However they are worded, all statements below give machine-learned estimates of the named method's results, not calculations or measurements. Some random noise has been added.

If you need the binding energy of the complex (neutral pair from neutral constituents, > 0 is attractive) for the complex formed by an In dopant on a Si site and interstitial F (In_Si–F_i) in HfO4Si (I41/amd), ML-HSE06 hybrid DFT gives 1.5 eV.
Entry for Oᵢ-As_In in bixbyite In₂O₃ (Ia-3, no. 206): ML-HSE06 hybrid DFT Eb for neutral pair from neutral constituents (positive = bound) = 1.24 eV.
The short answer is that the ML-HSE06 hybrid DFT binding energy (positive if they attract) (between neutral defects) for the complex formed by substitutional magnesium on the zinc site and a tellurium vacancy (Mg_Zn–V_Te) in ZnTe (No. 216) is about 0.5 eV.
The short answer is that the ML-r2SCAN meta-GGA work of separation after relaxation for Zn (0001) bonded to Ga2O3 (100) (β-gallia type) with O at 0.72 monolayer coverage in between (remark: not checked against measurements) is 0.54 J m-2.
The ML-r2SCAN meta-GGA functional places the dopant segregation energy for one P atom in place of a host Si atom at the boundary between Si (110) and a film of W (remark: an idealized interface) at -0.8 eV.
[ML-HSE06 hybrid DFT] The binding energy E_b for neutral defects (> 0 is attractive) for Y on Si's site next to interstitial vanadium in zinc-blende SiGe (F-43m, an ordered alloy) is 2.0 eV.
The entry for the (Vac_La–Cd_La) defect complex in hexagonal lanthanum oxide records the ML-HSE06 hybrid DFT binding energy (positive if they attract) (between neutral defects) as -0.1 eV.
When the SbGaV cluster in diamond-cubic Ge (Fd-3m, cubic) is treated with ML-HSE06 hybrid DFT, the full dissociation energy (cost of separating the cluster into a vacancy and individual dopants, all neutral) is 2.6 eV.
We report the ML-HSE06 hybrid DFT binding energy (positive if they attract) (between neutral defects) for Cr on Si's site next to Mn on Ge's site in zinc-blende SiGe (F-43m, an ordered alloy) as about 2.1 eV.
The value we adopt for the ML-HSE06 hybrid DFT binding energy (positive if they attract) (between neutral defects) of a substitutional Sn impurity at the Ge site complexed with a substitutional Ta impurity at the Ge site in zinc-blende Si$_{0.5}$Ge$_{0.5}$ (alloy in an ordered configuration) is 0.5 eV.
Property: vacancy-dopant cluster binding energy (amount by which the neutral cluster lies below all its isolated neutral parts); system: the AsC2V complex in diamond-cubic Ge (No. 227); ML-HSE06 hybrid DFT value: about 1.35 eV.
This section concerns Hf-terminated aluminium diboride-structured HfB2 (0001) coated with K (110), with F at an areal density of 6.3 nm^-2 at the boundary (remark: this method has passed no lab check, and failed one on pairs that react), whose relaxed work of separation in ML-r2SCAN+rVV10 is 0.8 J m-2.
The ML-HSE06 hybrid DFT number for the interstitial-to-cluster binding energy of the Zr interstitial attached to a complex of one vacancy and two Zn on adjoining lattice sites in α-Ge (remark: all defects neutral) is 2.9 eV.
